Estimated by a model fitted to DFT

Calculations on an YB2(10-11)/Fe2B(101) junction with surrogate r2SCAN+rVV10 yield a work of interfacial separation of 2.89 J/m^2. Calculations on P6/mmm NbB2(0001) on Fm-3m Co(111) with surrogate r2SCAN+rVV10 yield a work of interfacial separation of 5.2 J/m^2.